# ML estimates for materials that may not exist

ML-r²SCAN run on Zr22Ga6Sn3S26 [R-3m] finished: transverse elastic wave velocity v_t = 2.94 km/s
ML-r²SCAN+rVV10 run on Sn4AsTeSe2 [P2/m] finished: transverse elastic wave velocity v_t = 1.99 km/s
ML-r²SCAN run on La7MgZn12Pt4 intermetallic [Cm] finished: transverse elastic wave velocity v_t = 1.74 km/s
ML-r²SCAN run on NaScO2 (sodium scandium oxide) [I4_1/amd] finished: transverse elastic wave velocity v_t = 4.81 km/s
ML-r²SCAN run on Nb4AuC2S [P-6m2] finished: transverse elastic wave velocity v_t = 3.28 km/s
ML-r²SCAN run on SrPtGeSi2 [I4mm] finished: transverse elastic wave velocity v_t = 2.67 km/s
ML-r²SCAN run on Hf3Mg2CrPbO14 [P-1] finished: transverse elastic wave velocity v_t = 2.94 km/s
ML-r²SCAN run on Bi3Ac5O12 (bismuth actinium oxide) [I2_12_12_1] finished: transverse elastic wave velocity v_t = 2.04 km/s
ML-r²SCAN run on Ca5(BO3)3Cl [C222_1] finished: transverse elastic wave velocity v_t = 3.58 km/s
ML-r²SCAN+rVV10 run on CaCdSi2 (calcium cadmium silicide) [I4/mmm] finished: transverse elastic wave velocity v_t = 2.93 km/s
ML-r²SCAN+rVV10 run on CsTlTiSe3 (cesium thallium titanium selenide) [C2/m] finished: transverse elastic wave velocity v_t = 1.172 km/s
ML-r²SCAN run on Zr4MnAlC2 (zirconium manganese aluminum carbide) [P-6m2] finished: transverse elastic wave velocity v_t = 3.74 km/s
ML-r²SCAN+U run on Sr2YWO6 [P21/c] finished: transverse elastic wave velocity v_t = 3.22 km/s
ML-r²SCAN run on Ca4ZrTa3N8 (calcium zirconium tantalum nitride) [R-3m] finished: transverse elastic wave velocity v_t = 4.49 km/s
ML-r²SCAN run on Ag2PdRuCl8 [P-1] finished: transverse elastic wave velocity v_t = 1.34 km/s
ML-r²SCAN run on SrLa2HfO6 (strontium lanthanum hafnium oxide) [R-3] finished: transverse elastic wave velocity v_t = 2.76 km/s